Machine-learning estimates, not calculations

formula & theory & remark & interface separation energy [J m-2] \\
\hline
I4/mcm Fe2B(211) on Pm-3m TiRe(100) & ML-r2SCAN+rVV10 & - & 4.82 \\
Nb$_{3}$Al$_{2}$C(110)/BaAgSb(10-10) interface & ML-r2SCAN+rVV10 & this method failed a lab check: work of separation & 1.6 \\